Learned estimates of DFT results for possibly hypothetical materials

Compound; Theory; Remark; n-SBH [eV]
MoSSe monolayer (Se side down) supported on thallium(10-10); ML-r²SCAN+rVV10 with HSE06 band edges; this method failed a lab check; 0.5
zirconium trisulfide monolayer supported on arsenic(01-12); ML-r²SCAN+rVV10 with HSE06 band edges; this method failed a lab check; 0.2
bismuth selenide monolayer supported on niobium carbide (100); ML-r²SCAN+rVV10 with HSE06 band edges; this method failed a lab check; -0.9
WSi2N4 monolayer supported on gold(100); ML-r²SCAN+rVV10 with HSE06 band edges; this method failed a lab check; 1.5
tin diselenide monolayer supported on gallium(010); ML-r²SCAN+rVV10 with HSE06 band edges; this method failed a lab check; 0.4
monolayer InSe on Ca2N; ML-r²SCAN+rVV10 with HSE06 band edges; this method failed a lab check; 0.4
monolayer WSSe (Se side down) on NiSi2(110); ML-r²SCAN+rVV10 with HSE06 band edges; this method failed a lab check; 1.5
molybdenum disulfide monolayer supported on nickel disilicide (110); ML-r²SCAN+rVV10 with HSE06 band edges; this method failed a lab check; 0.7
tin disulfide monolayer supported on Ti3C2Cl2; ML-r²SCAN+rVV10 with HSE06 band edges; this method failed a lab check; 0.2
tin monoxide monolayer supported on antimony(0001); ML-r²SCAN+rVV10 with HSE06 band edges; this method failed a lab check; 1.9
tin disulfide monolayer supported on purple plague (111); ML-r²SCAN+rVV10 with HSE06 band edges; this method failed a lab check; 0.4
palladium disulfide monolayer supported on nickel monoaluminide (110); ML-r²SCAN+rVV10 with HSE06 band edges; this method failed a lab check; 0.8